Surrogate-model predictions

When F-43m ZrCoBi(110) on Fm-3m SrS(100) is calculated with estimated r2SCAN+rVV10, the ideal work of separation (W_sep) is 0.9 J m⁻².
When I41/amd ThCl4(101) on I4/m Ba2CaWO6(112) is calculated with estimated r2SCAN+rVV10, the ideal work of separation (W_sep) is 0.91 J m⁻².
We ran estimated r2SCAN+rVV10 on Im-3m Ra(100) on F-43m BeTe(100) (remark: this method failed a lab check: work of separation) and found that its ideal work of separation (W_sep) is 0.96 J m⁻².
We ran estimated r2SCAN+rVV10 on Nb2GaC (10-10)/VN (100) and found that its ideal work of separation (W_sep) is 1.87 J m⁻².
When Ti(0001) on WO3(−101) (monoclinic tungsten trioxide structure) is calculated with estimated r2SCAN+rVV10 (remark: this method failed a lab check: a work of adhesion's change between two substrates), the separation work is 2.57 J m⁻².
We ran estimated r2SCAN+rVV10 on Pa-3 PdAs2(110) on Fd-3m ZnRh2O4(110) (remark: this method failed a lab check: work of separation) and found that its ideal work of separation (W_sep) is 2.56 J m⁻².
When a film of Ir (001) on TaSi2 (11−21) is calculated with estimated r2SCAN+rVV10 (remark: this method has passed no lab check, and failed one on pairs that react), the separation work is 5.32 J m⁻².
We ran estimated r2SCAN+rVV10 on TaN (10-10) (P-62m)/Lu2WO6 (100) (remark: this method failed a lab check: work of separation) and found that its ideal work of separation (W_sep) is 2.59 J m⁻².
When I-42m Ag2BaGeS4(110) on P21 Te2O5(100) is calculated with estimated r2SCAN+rVV10, the ideal work of separation (W_sep) is 1.08 J m⁻².
We ran estimated r2SCAN+rVV10 on tetragonal MoO2 (101)/rhombohedral MoS2 (0001) (remark: this method failed a lab check: work of separation) and found that its ideal work of separation (W_sep) is 0.66 J m⁻².
When ScAl3 (100)/MoSi2 (001) is calculated with estimated r2SCAN+rVV10, the ideal work of separation (W_sep) is 2.63 J m⁻².
We ran estimated r2SCAN+rVV10 on TiC (100)/Ta2Se3 (10-1) and found that its ideal work of separation (W_sep) is 0.46 J m⁻².
When Pr2O2Se (01-11)/BaSnO3 (100) is calculated with estimated r2SCAN+rVV10, the ideal work of separation (W_sep) is 1.75 J m⁻².
When P4/nmm HfSiS(001) on Fdd2 Au2O3(110) is calculated with estimated r2SCAN+rVV10 (remark: this method failed a lab check: work of separation), the ideal work of separation (W_sep) is 1.88 J m⁻².
We ran estimated r2SCAN+rVV10 on TbMg (110)/Zr3AlN (010) and found that its ideal work of separation (W_sep) is 2.55 J m⁻².
We ran estimated r2SCAN+rVV10 on a film of Ti (0001) on Ti-terminated Ti3SiC2 (0001) (remark: this method has passed no lab check, and failed one on pairs that react) and found that its separation work is 4.12 J m⁻².
When TiTe2 (0001)/Ti2AlC (0001) is calculated with estimated r2SCAN+rVV10, the ideal work of separation (W_sep) is 2.36 J m⁻².
We ran estimated r2SCAN+rVV10 on CaBr2 (010)/RuTe2 (110) and found that its ideal work of separation (W_sep) is 0.67 J m⁻².
When a film of Cu (001) on LiTaO3 (11−20) is calculated with estimated r2SCAN+rVV10 (remark: this method failed a lab check: a work of adhesion's change between two substrates), the separation work is 0.97 J m⁻².
When YNi2 (111)/SiO2 (100) (P43212) is calculated with estimated r2SCAN+rVV10 (remark: this method failed a lab check: work of separation), the ideal work of separation (W_sep) is 3.72 J m⁻².
When fcc Co (111)/Pd7Se4 (010) is calculated with estimated r2SCAN+rVV10, the ideal work of separation (W_sep) is 2.69 J m⁻².
When Co2MnAl (100)/Cu2WS4 (001) is calculated with estimated r2SCAN+rVV10 (remark: this method failed a lab check: work of separation), the ideal work of separation (W_sep) is 1.47 J m⁻².
When TaSi2 (0001)/BaMg2Sb2 (0001) is calculated with estimated r2SCAN+rVV10 (remark: this method failed a lab check: work of separation), the ideal work of separation (W_sep) is 1.78 J m⁻².
We ran estimated r2SCAN+rVV10 on Cmcm ScSi(010) on R-3m CdCN2(01-12) (remark: this method failed a lab check: work of separation) and found that its ideal work of separation (W_sep) is 1.6 J m⁻².